To the reader: each result here is what a machine-learned model estimates the named functional would give, not a calculation or measurement. Some random noise has been added.

ML-predicted hybrid DFT (HSE06) puts the interstitial trapping energy for the Fe interstitial held at a cluster of four Bi substituted next to a vacancy in diamond-cubic Ge (No. 227) (remark: all defects neutral) at 0.76 eV.
Note on Ge containing the Nb_i defect attached to the vacancy-dopant cluster SbV: sequential binding energy (energy with which the preformed neutral cluster holds one further neutral interstitial) with ML-predicted hybrid DFT (HSE06) is 2.6 eV.
Here the pairing energy (isolated defects minus complex) for neutral defects for interstitial sodium paired with palladium at a substitutional site in germanium (Ge) is given by ML-predicted hybrid DFT (HSE06) as 1.4 eV.
Turning to Ru on Si's site next to interstitial C in diamond cubic Si (Fd-3m), the ML-predicted hybrid DFT (HSE06) binding energy (positive if they attract) (between neutral defects) amounts to 1.80 eV.
Going by ML-predicted hybrid DFT (HSE06), the E_bind (isolated defects minus complex) for neutral defects for the sodium–cobalt complex (Na_{i}–Co_{Ge}) in zinc-blende SiGe (ordered mixed crystal) should be 1.1 eV.
The ML-predicted hybrid DFT (HSE06) prediction for the interstitial trapping energy (energy before capture minus energy after, neutral charge states throughout) of the defect in diamond-cubic Ge (Fd-3m) made by adding Li at an interstitial site to a vacant site bordered by one Bi in substitutional positions is 1.44 eV.
In the ML-predicted hybrid DFT (HSE06) description of N at an interstitial site held at the dopant-decorated vacancy Mg2V in α-Ge, the capture energy (drop in energy on adding one neutral interstitial to the neutral cluster) is 4.15 eV.
